Compound, Symmetry, Functional, Remark, Result
GaIr2Ca2C, "Immm, No. 71", ML-DFT-r2SCAN, -, interband contribution to ε_2 at 1.5 eV 11.4
Sb2SiSe5, "Cmc2_1, No. 36", ML-r²SCAN+rVV10 shifted to the HSE06 gap, -, birefringence Δn at 589 nm 0.74
NiSiO3, "P2/c, No. 13", ML-DFT-r2SCAN, -, binding energy per atom relative to free atoms (SOC included) 5.78 eV atom⁻¹
AuPd4CuAl6, "P4/mmm, No. 123", ML-DFT-r2SCAN, "probably metallic, and in good metals electrons carry most of the heat", minimum lattice thermal conductivity 0.97 W/(m·K)